Q: What does ML-r2SCAN+U and HSE06 give for Mn2Ac2BaSi4O14 (C2)?
A: The electronic permittivity is 3.09.

Q: What does ML-PBE0 give for GaErCs2O4 (I-4)?
A: The electronic permittivity is 3.05.

Q: What does ML-r2SCAN give for NbHf5Sr5KO18 (Pmmm)?
A: The electronic permittivity is 4.23.

Task: estimate the ML-r2SCAN result for BeAg2SiO4 (Pc).
Answer: electronic permittivity by r2SCAN 3.91

Q: What does ML-r2SCAN give for AlLi3N2 (Ia-3)?
A: The electronic permittivity is 4.19.

Q: What does ML-r2SCAN give for NaAgAl2O4 (Pc)?
A: The electronic permittivity by r2SCAN is 3.07.

Task: estimate the ML-r2SCAN and r2SCAN+rVV10 result for In4CdP4Se (C2/c).
Answer: electronic permittivity 9.3

Task: estimate the ML-r2SCAN result for Ba9Li2Ta4SiO22 (P63cm).
Answer: electronic permittivity by r2SCAN 3.74

Q: What does ML-HSE06 give for ordered Al0.5In0.5GaZnSe3S (P2/m)?
A: The electronic permittivity is 5.83.

Task: estimate the ML-HSE06 result for Rb2Fr3AtO6 (C2/m).
Answer: electronic permittivity 3.28

Q: What does ML-r2SCAN and HSE06 give for NbEuLaSrO6 (P-1)?
A: The electronic permittivity is 4.75.

Task: estimate the ML-HSE06 result for HfAcAgTe4 (Imma).
Answer: electronic permittivity 9.1

Task: estimate the ML-HSE06 result for Ba2Ta6O15(SO3)2 (C2/m).
Answer: electronic permittivity 3.86

Q: What does ML-r2SCAN and r2SCAN+rVV10 give for MoP2S2 (P3m1)?
A: The electronic permittivity is 10.3.

Task: estimate the ML-r2SCAN result for Nd3Si2S8Cl (C2/c).
Answer: electronic permittivity 5.62

Q: What does ML-r2SCAN give for ZnCu2GeS4 (I-4)?
A: The electronic permittivity is 8.2.

Q: What does ML-HSE06 give for ZnCaSi2O6 (C2/c)?
A: The electronic permittivity is 2.93.

Task: estimate the ML-r2SCAN result for AgP3O8 (C2/m).
Answer: electronic permittivity 2.67

Task: estimate the ML-r2SCAN result for RbY3F10 (Cmc21).
Answer: electronic permittivity 2.33

Q: What does ML-HSE06 give for VNb7O20 (Immm)?
A: The electronic permittivity is 5.09.

Q: What does ML-HSE06 give for Rb2CsAs3O6 (Pbcm)?
A: The electronic permittivity is 2.79.

Q: What does ML-HSE06 give for IrSmSe3 (Pnma)?
A: The electronic permittivity is 12.4.

Task: estimate the ML-r2SCAN result for AgSr5Ba2B4PS15 (C2).
Answer: electronic permittivity by r2SCAN 4.83

Q: What does ML-r2SCAN give for HgK6Se4 (P63mc)?
A: The electronic permittivity by r2SCAN is 3.89.

Q: What does ML-HSE06 give for CdCOP2H4Cl2 (P-1)?
A: The electronic permittivity is 3.07.

Task: estimate the ML-HSE06 result for ordered Mg0.5Zn0.5S (P3m1).
Answer: electronic permittivity 4.45

Q: What does ML-r2SCAN give for CuMg2GaSe4 (I-4)?
A: The electronic permittivity by r2SCAN is 6.13.

Q: What does ML-r2SCAN+U and HSE06 give for InFeCd3O6 (R3m)?
A: The electronic permittivity is 4.38.

Task: estimate the ML-HSE06 result for C6H6O5S (P21/c).
Answer: electronic permittivity 2.75

Task: estimate the ML-HSE06 result for AlPdRbF6 (Pnma).
Answer: electronic permittivity 2.24

Q: What does ML-HSE06 give for AgCuScF6 (C2/c)?
A: The electronic permittivity is 2.35.

Task: estimate the ML-HSE06 result for ZnBe3CaBaTe3S3 (P1).
Answer: electronic permittivity 5.82